Estimates from a network trained on simulations for real and hypothetical materials (not calculations)

We ran ML-HSE06 hybrid DFT on RbLiNpTe3 in Cmcm and found that its estimated least direct gap is 1.4 eV. We ran ML-HSE06 hybrid DFT on La₃AsS₃ in P4₁ and found that its estimated least direct gap is 1.2 eV. When BaSrMgTeO6 in P4/nmm is calculated with ML-HSE06 hybrid DFT, the estimated least direct gap is 4.3 eV. We ran ML-r2SCANh on RuZn₂H₆ in R3̄ and found that its estimated least direct gap is 4.1 eV. We ran ML-r2SCAN meta-GGA on In₆Cr₄Se₁₅ in Cm and found that its estimated least direct gap is 0.4 eV. When Cs₂SrCdBr₆ in P3̄m1 is calculated with ML-r2SCAN+U+rVV10, the estimated least direct gap is 3.8 eV. We ran ML-r2SCAN meta-GGA on Li₆CaFeBiB₂O₁₀ in P1̄ and found that its estimated least direct gap is 2.2 eV. We ran ML-r2SCAN meta-GGA on CaAgInS₃ in Pnma and found that its estimated least direct gap is 1.3 eV. When AuP in P21/c is calculated with ML-HSE06 hybrid DFT, the estimated least direct gap is 1.3 eV. When C₁₆H₁₃NO₄S in P1̄ is calculated with ML-HSE06 hybrid DFT, the estimated least direct gap is 3.7 eV. When TlInF₆ in P2₁/m is calculated with ML-r2SCAN meta-GGA, the estimated least direct gap is 3.0 eV. When Cs2CuFeF6 in Fm-3m is calculated with ML-r2SCAN+U, the estimated least direct gap is 0.9 eV. We ran ML-r2SCAN+rVV10 on Cs2Rb2Hg4AsP3 in P-3m1 and found that its estimated least direct gap is 0.8 eV. We ran ML-HSEsol on Ag₂MgSnTe₂Se₂ in Fmm2 and found that its estimated least direct gap is 0.6 eV. We ran ML-HSE06 hybrid DFT on SrAl2C2 in P-3m1 and found that its estimated least direct gap is 2.1 eV. When LaMgNp₂O₆ in P1 is calculated with ML-HSE06 hybrid DFT, the estimated least direct gap is 2.3 eV.